About these data: all values are estimated by a machine-learned model of the named method and are neither calculated nor measured. Some random noise has been added.

As for lithium on silicon(001) with an extra Cl atom between lattice sites at the interface (remark: an idealized interface), the bulk-to-interface transfer energy (dopant energy at the best interface site minus that in the semiconductor) with ML-DFT (r2SCAN) comes out at -6.1 eV.
The entry for the F_i defect at the interface that germanium(001) forms with a-Lu0.8Nb0.2O1.7 (remark: an idealized interface; a learned potential made the glass) records the ML-DFT (r2SCAN) dopant segregation energy (best interface site relative to the semiconductor interior, negative if the interface is preferred) as -1.81 eV.
This section concerns the Al_i defect bound to the Al4V complex in silicon-I, whose trapping energy (energy released when the neutral cluster binds one more neutral interstitial) in ML-hybrid DFT (HSE06) is 2.1 eV.
Q: What is the ML-hybrid DFT (HSE06) incremental interstitial binding energy for the H interstitial held at the Sb4V complex in diamond cubic elemental silicon (remark: all defects neutral)? A: 1.1 eV.
